Surrogate-model predictions

estimated r2SCAN+rVV10 run on cubic Laves phase NdMg2 (110)/tetragonal CuAu (101) junction finished: work of separation (WoS) = 2.52 J/m2
estimated r2SCAN+rVV10 run on I-42d CuInTe2(110) on Pnma ThSe2(101) finished: work of separation (WoS) = 0.56 J/m2
estimated r2SCAN+rVV10 run on hexagonal Tc (0001)/SnSe (100) [Pnma] junction (remark: this method failed a lab check: work of separation) finished: work of separation (WoS) = 1.94 J/m2
estimated r2SCAN+rVV10 run on tetragonal W2B (101)/hexagonal InN (10-10) junction (remark: this method failed a lab check: work of separation) finished: work of separation (WoS) = 3.2 J/m2